LaY₀.₂₅Sc₀.₇₅O₃/Pb₀.₅Ba₀.₅ZrO₃ interface, strained to BaTiO₃ (001)
functional: an ML model of a dielectric-dependent hybrid with spin–orbit coupling
remark: this method failed a lab check
conduction band discontinuity ΔEc (positive if higher in the second layer): -1.82 eV

PbSnO3/PbZr0.75Hf0.25O3 on SrTiO3(001)
functional: an ML model of a dielectric-dependent hybrid with spin–orbit coupling
remark: this method failed a lab check
conduction band discontinuity ΔEc (positive if higher in the second layer): 0.17 eV

K0.5Ag0.5TaO3/KNbO3 on BaTiO3(001)
functional: an ML model of a dielectric-dependent hybrid with spin–orbit coupling
remark: this method failed a lab check
conduction band discontinuity ΔEc (positive if higher in the second layer): -0.75 eV

β-Al₀.₂₅In₀.₂₅Ga₁.₅O₃/β-Ga₁.₅Al₀.₅O₃ interface, strained to β-Al₁.₂₅Ga₀.₇₅O₃ (010)
functional: an ML model of a dielectric-dependent hybrid with spin–orbit coupling
remark: this method failed a lab check
conduction band discontinuity ΔEc (positive if higher in the second layer): 0.59 eV

β-Ga₁.₅In₀.₅O₃/β-Ga₁.₇₅Al₀.₂₅O₃ interface, strained to β-Ga₂O₃ (010)
functional: an ML model of a dielectric-dependent hybrid with spin–orbit coupling
remark: this method failed a lab check
conduction band discontinuity ΔEc (positive if higher in the second layer): 0.75 eV

SrHfO₃/LaLuO₃ interface, strained to SrZr₀.₂₅Ti₀.₇₅O₃ (001)
functional: an ML model of a dielectric-dependent hybrid with spin–orbit coupling
remark: this method failed a lab check
conduction band discontinuity ΔEc (positive if higher in the second layer): 1.13 eV

BaHfSe3/SrSnO3 on BaHf0.75Ti0.25O3(001)
functional: an ML model of a dielectric-dependent hybrid with spin–orbit coupling
remark: this method failed a lab check
conduction band discontinuity ΔEc (positive if higher in the second layer): -0.18 eV

β-Al₀.₂₅In₀.₂₅Ga₁.₅O₃/β-Al₀.₇₅In₀.₅Ga₀.₇₅O₃ interface, strained to β-Al₀.₅Ga₁.₅O₃ (001)
functional: an ML model of a dielectric-dependent hybrid with spin–orbit coupling
remark: this method failed a lab check
conduction band discontinuity ΔEc (positive if higher in the second layer): 0.01 eV

SrZrO₃/PbSnO₃ interface, strained to LaLuO₃ (001)
functional: an ML model of a dielectric-dependent hybrid with spin–orbit coupling
remark: this method failed a lab check
conduction band discontinuity ΔEc (positive if higher in the second layer): -2.02 eV

β-Ga₁.₂₅Al₀.₇₅O₃/β-In₀.₅Al₁.₅O₃ interface, strained to β-Al₀.₂₅Ga₁.₇₅O₃ (010)
functional: an ML model of a dielectric-dependent hybrid with spin–orbit coupling
remark: this method failed a lab check
conduction band discontinuity ΔEc (positive if higher in the second layer): -0.01 eV

SrHfO₃/BaSnO₃ interface, strained to YInO₃ (001)
functional: an ML model of a dielectric-dependent hybrid with spin–orbit coupling
remark: this method failed a lab check
conduction band discontinuity ΔEc (positive if higher in the second layer): -3.05 eV

β-In₀.₅Al₀.₅GaO₃/β-Ga₂O₃ interface, strained to β-Sc₂O₃ (2̄01)
functional: an ML model of a dielectric-dependent hybrid with spin–orbit coupling
remark: this method failed a lab check
conduction band discontinuity ΔEc (positive if higher in the second layer): -0.10 eV

YInO₃/BaSnO₃ interface, strained to LaScO₃ (001)
functional: an ML model of a dielectric-dependent hybrid with spin–orbit coupling
remark: this method failed a lab check
conduction band discontinuity ΔEc (positive if higher in the second layer): -2.03 eV

PbHf0.25Ti0.75O3/KTaO3 on SrTiO3(001)
functional: an ML model of a dielectric-dependent hybrid with spin–orbit coupling
remark: this method failed a lab check
conduction band discontinuity ΔEc (positive if higher in the second layer): 0.18 eV

K0.5Na0.5Ta0.25Nb0.75O3/LaGa0.5Sc0.5O3 on Sr0.5Pb0.5TiO3(001)
functional: an ML model of a dielectric-dependent hybrid with spin–orbit coupling
remark: this method failed a lab check
conduction band discontinuity ΔEc (positive if higher in the second layer): 3.50 eV

Ca0.5Pb0.5Zr0.25Hf0.75O3/Sr0.5Ca0.5HfO3 on KTaO3(001)
functional: an ML model of a dielectric-dependent hybrid with spin–orbit coupling
remark: this method failed a lab check
conduction band discontinuity ΔEc (positive if higher in the second layer): 0.61 eV

β-Ga₁.₇₅In₀.₂₅O₃/β-Ga₀.₅Al₁.₅O₃ interface, strained to β-Ga₂O₃ (2̄01)
functional: an ML model of a dielectric-dependent hybrid with spin–orbit coupling
remark: this method failed a lab check
conduction band discontinuity ΔEc (positive if higher in the second layer): 1.24 eV

β-Ga₀.₇₅Al₁.₂₅O₃/β-Ga₀.₅Al₁.₅O₃ interface, strained to β-Ga₂O₃ (001)
functional: an ML model of a dielectric-dependent hybrid with spin–orbit coupling
remark: this method failed a lab check
conduction band discontinuity ΔEc (positive if higher in the second layer): 0.16 eV

AgNbO₃/LaScO₃ interface, strained to SrTiO₃ (001)
functional: an ML model of a dielectric-dependent hybrid with spin–orbit coupling
remark: this method failed a lab check
conduction band discontinuity ΔEc (positive if higher in the second layer): 3.20 eV

β-Ga2O3/β-Al0.5In0.5GaO3 on β-In0.25Ga1.75O3(001)
functional: an ML model of a dielectric-dependent hybrid with spin–orbit coupling
remark: this method failed a lab check
conduction band discontinuity ΔEc (positive if higher in the second layer): 0.06 eV

BaGe₀.₂₅Hf₀.₇₅O₃/PbTi₀.₇₅Hf₀.₂₅O₃ interface, strained to Y₀.₅Bi₀.₅LuO₃ (001)
functional: an ML model of a dielectric-dependent hybrid with spin–orbit coupling
remark: this method failed a lab check
conduction band discontinuity ΔEc (positive if higher in the second layer): -2.23 eV

β-Al0.75Ga1.25O3/β-Al1.25In0.25Ga0.5O3 on β-Al0.25In0.25Ga1.5O3(010)
functional: an ML model of a dielectric-dependent hybrid with spin–orbit coupling
remark: this method failed a lab check
conduction band discontinuity ΔEc (positive if higher in the second layer): 0.00 eV

PbGe₀.₇₅Ti₀.₂₅O₃/YLu₀.₇₅Ga₀.₂₅O₃ interface, strained to SrTiO₃ (001)
functional: an ML model of a dielectric-dependent hybrid with spin–orbit coupling
remark: this method failed a lab check
conduction band discontinuity ΔEc (positive if higher in the second layer): 2.94 eV

β-In₀.₅Al₁.₅O₃/β-Ga₁.₅In₀.₅O₃ interface, strained to β-Al₀.₅In₀.₅GaO₃ (010)
functional: an ML model of a dielectric-dependent hybrid with spin–orbit coupling
remark: this method failed a lab check
conduction band discontinuity ΔEc (positive if higher in the second layer): -1.22 eV

Pb₀.₅Sr₀.₅HfO₃/KNbO₃ interface, strained to LaGaO₃ (001)
functional: an ML model of a dielectric-dependent hybrid with spin–orbit coupling
remark: this method failed a lab check
conduction band discontinuity ΔEc (positive if higher in the second layer): -1.99 eV

SrSn0.5Ti0.5O3/LaScO3 on SrSn0.5Ti0.5O3(001)
functional: an ML model of a dielectric-dependent hybrid with spin–orbit coupling
remark: this method failed a lab check
conduction band discontinuity ΔEc (positive if higher in the second layer): 1.28 eV

Pb₀.₅Sr₀.₅HfO₃/Pb₀.₅Ba₀.₅SnO₃ interface, strained to PbHfO₃ (001)
functional: an ML model of a dielectric-dependent hybrid with spin–orbit coupling
remark: this method failed a lab check
conduction band discontinuity ΔEc (positive if higher in the second layer): -2.18 eV

Ba₀.₅Sr₀.₅Hf₀.₇₅Ti₀.₂₅O₃/Pb₀.₅Ba₀.₅SnO₃ interface, strained to SrSnO₃ (001)
functional: an ML model of a dielectric-dependent hybrid with spin–orbit coupling
remark: this method failed a lab check
conduction band discontinuity ΔEc (positive if higher in the second layer): -1.30 eV

Sr₀.₅Pb₀.₅Hf₀.₂₅Ti₀.₇₅O₃/BaTiO₃ interface, strained to K₀.₅Na₀.₅NbO₃ (001)
functional: an ML model of a dielectric-dependent hybrid with spin–orbit coupling
remark: this method failed a lab check
conduction band discontinuity ΔEc (positive if higher in the second layer): -0.14 eV

BaTiO3/Sr0.5Ca0.5HfO3 on SrTiO3(001)
functional: an ML model of a dielectric-dependent hybrid with spin–orbit coupling
remark: this method failed a lab check
conduction band discontinuity ΔEc (positive if higher in the second layer): 2.50 eV

PbTi₀.₅Hf₀.₅O₃/CaHf₀.₂₅Zr₀.₇₅O₃ interface, strained to Ba₀.₅Sr₀.₅HfO₃ (001)
functional: an ML model of a dielectric-dependent hybrid with spin–orbit coupling
remark: this method failed a lab check
conduction band discontinuity ΔEc (positive if higher in the second layer): 1.69 eV

β-AlGa₀.₅In₀.₅O₃/β-Ga₁.₇₅In₀.₂₅O₃ interface, strained to β-Al₀.₅Ga₁.₅O₃ (010)
functional: an ML model of a dielectric-dependent hybrid with spin–orbit coupling
remark: this method failed a lab check
conduction band discontinuity ΔEc (positive if higher in the second layer): -0.25 eV